Machine-learning estimates, not calculations

We ran ML-estimated HSE06 on a Zr-on-Si substitution neighboring a C interstitial in sinoite (disilicon dinitride oxide) and found that its binding energy (positive if they attract) (Zr_Si(0) + C_i(+2) → Zr_Si–C_i(+2)) is 0.65 eV. We ran estimated HSE06 on an Al-on-Zn substitution neighboring a Lu-on-Zn substitution in B4 zinc(II) oxide and found that its binding energy (positive if they attract) (Fermi level at mid-gap) is -0.43 eV. We ran ML-predicted HSE06 on an As-on-Hf substitution neighboring a Cu interstitial in monoclinic hafnia (space group P2₁/c, monoclinic) and found that its binding energy (positive if they attract) (As_Hf(-1) + Cu_i(-1) → As_Hf–Cu_i(-2)) is 1.79 eV. When In on Mg's site next to Sb on Mg's site in MgO (space group Fm-3m) is calculated with ML-HSE06, the binding energy (positive if they attract) (In_Mg(0) + Sb_Mg(-1) + e⁻ → In_Mg–Sb_Mg(-2)) is 0.61 eV. We ran estimated HSE06 on an Ag-on-Zr substitution neighboring an In-on-Zr substitution in baddeleyite (zirconium dioxide) and found that its binding energy (positive if they attract) (between neutral defects) is 0.85 eV. We ran ML-HSE06 on Sr on Mo's site next to interstitial Cu in 2H-MoS2 (space group P63/mmc) and found that its binding energy (positive if they attract) (between neutral defects) is 1.66 eV. When an In-on-Ga substitution neighboring an As interstitial in zinc-blende gallium(III) arsenide (space group F4̄3m, cubic) is calculated with ML-predicted HSE06, the binding energy (positive if they attract) (In_Ga(0) + As_i(+2) → In_Ga–As_i(+2)) is 0.05 eV. We ran surrogate HSE06 on a Be-on-Hf substitution neighboring the Hf vacancy in ordered Hf₀.₅Zr₀.₅O₂ (space group Pc, monoclinic) (ordered arrangement of the alloy atoms) and found that its binding energy (positive if they attract) (Fermi level at the conduction band's bottom) is -0.52 eV. We ran surrogate HSE06 on a substitutional Zn impurity neighboring a Na interstitial in germanium-I and found that its binding energy (positive if they attract) (Zn_Ge(-2) + Na_i(+1) → Zn_Ge–Na_i(-1)) is 0.71 eV. When a Fe-on-Si substitution neighboring a H interstitial in alpha-quartz silicon dioxide (space group P3₂21, trigonal) is calculated with ML-HSE06, the binding energy (positive if they attract) (Fe_Si(-1) + H_i(+1) → Fe_Si–H_i(0)) is 1.74 eV. When a C-on-N substitution neighboring a Sn-on-Si substitution in beta-silicon nitride (space group P6₃/m, hexagonal) is calculated with ML-predicted HSE06, the binding energy (positive if they attract) (C_N(0) + Sn_Si(0) → C_N–Sn_Si(0)) is 0.16 eV. When a Be interstitial neighboring a N interstitial in bixbyite indium(III) oxide (space group Ia3̄, cubic) is calculated with ML-estimated HSE06, the binding energy (positive if they attract) (between neutral defects) is 2.32 eV. When an O-on-N substitution neighboring a Ta-on-Ga substitution in wurtzite gallium(III) nitride is calculated with ML-predicted HSE06, the binding energy (positive if they attract) (O_N(+1) + Ta_Ga(0) → O_N–Ta_Ga(+1)) is 0.28 eV. When a Cl-on-N substitution neighboring a Hf-on-Al substitution in wurtzite aluminum nitride is calculated with estimated HSE06, the binding energy (positive if they attract) (Cl_N(0) + Hf_Al(+1) → Cl_N–Hf_Al(+1)) is 1.27 eV. When Co on Si's site next to Y on Si's site in diamond cubic Si (space group Fd-3m) is calculated with ML-estimated HSE06, the binding energy (positive if they attract) (between neutral defects) is 1.24 eV. We ran ML-predicted HSE06 on a Sb-on-Cu substitution neighboring the Cu vacancy in cuprite copper(I) oxide and found that its binding energy (positive if they attract) (Sb_Cu(+1) + v_Cu(-1) → Sb_Cu–v_Cu(0)) is 0.83 eV. We ran surrogate HSE06 on a B-on-C substitution neighboring a Ga-on-C substitution in 4H-silicon carbide (space group P6₃mc, hexagonal) and found that its binding energy (positive if they attract) (B_C(-1) + Ga_C(0) → B_C–Ga_C(-1)) is 0.48 eV. We ran ML-estimated HSE06 on a Hf-on-Al substitution neighboring a Sc-on-Al substitution in α-aluminum oxide (space group R3̄c, rhombohedral) and found that its binding energy (positive if they attract) (Hf_Al(0) + Sc_Al(0) → Hf_Al–Sc_Al(0)) is 0.59 eV. When an Al-on-Ga substitution neighboring a Ti-on-Ga substitution in gallium antimonide-I is calculated with surrogate HSE06, the binding energy (positive if they attract) (Fermi level at the valence band's top) is -0.01 eV. We ran estimated HSE06 on Ti on B's site next to interstitial As in cubic BAs (space group F-43m) and found that its binding energy (positive if they attract) (Fermi level at the valence band's top) is 0.03 eV. We ran ML-HSE06 on a Ti-on-Y substitution neighboring the Y vacancy in bixbyite yttria and found that its binding energy (positive if they attract) (Ti_Y(+1) + v_Y(0) → Ti_Y–v_Y(+1)) is 0.84 eV. When La on Si's site next to interstitial Cu in HfSiO4 (space group I41/amd) is calculated with ML-predicted HSE06, the binding energy (positive if they attract) (La_Si(-1) + Cu_i(-1) → La_Si–Cu_i(-2)) is 0.25 eV. When a Lu-on-B substitution neighboring a Li interstitial in h-boron nitride is calculated with ML-estimated HSE06, the binding energy (positive if they attract) (Lu_B(0) + Li_i(0) → Lu_B–Li_i(0)) is 2.12 eV. We ran surrogate HSE06 on an As-on-Ge substitution neighboring a Na interstitial in zinc-blende Si₀.₅Ge₀.₅ (ordered arrangement of the alloy atoms) and found that its binding energy (positive if they attract) (As_Ge(+1) + Na_i(+1) + 2 e⁻ → As_Ge–Na_i(0)) is 0.2 eV. When Al on Zn's site next to Y on Zn's site in zinc-blende ZnSe (space group F-43m) is calculated with ML-estimated HSE06, the binding energy (positive if they attract) (Al_Zn(+1) + Y_Zn(+1) → Al_Zn–Y_Zn(+2)) is -0.27 eV. When a Si-on-O substitution neighboring a Cr interstitial in hexagonal lanthana (space group P3̄m1, trigonal) is calculated with ML-HSE06, the binding energy (positive if they attract) (Si_O(-1) + Cr_i(+1) → Si_O–Cr_i(0)) is 1.51 eV. We ran ML-HSE06 on a K-on-Sn substitution neighboring a Mn-on-Sn substitution in romarchite (stannous oxide) and found that its binding energy (positive if they attract) (Fermi level at the valence band's top) is 0.51 eV. We ran ML-estimated HSE06 on a Hf-on-Zn substitution neighboring a P-on-Zn substitution in zinc telluride (space group F4̄3m, cubic) and found that its binding energy (positive if they attract) (Hf_Zn(+2) + P_Zn(+1) → Hf_Zn–P_Zn(+3)) is -0.37 eV. We ran ML-estimated HSE06 on a Sn-on-Ga substitution neighboring an Y-on-Zn substitution in IGZO (space group P2/m, monoclinic) (ordered arrangement of the alloy atoms) and found that its binding energy (positive if they attract) (between neutral defects) is -0.29 eV. We ran ML-predicted HSE06 on C on As's site next to interstitial Cl in CuAu-I ordered InGaAs2 (space group P-4m2) (an ordered alloy) and found that its binding energy (positive if they attract) (C_As(-1) + Cl_i(+1) → C_As–Cl_i(0)) is 1.01 eV. When a Ca-on-Ce substitution neighboring a Lu-on-Ce substitution in ceria (cerium dioxide) is calculated with ML-HSE06, the binding energy (positive if they attract) (Ca_Ce(0) + Lu_Ce(-1) → Ca_Ce–Lu_Ce(-1)) is 0.64 eV. When Si on Ca's site next to Y on Ca's site in CaF2 (space group Fm-3m) is calculated with ML-predicted HSE06, the binding energy (positive if they attract) (Fermi level at mid-gap) is -0.28 eV.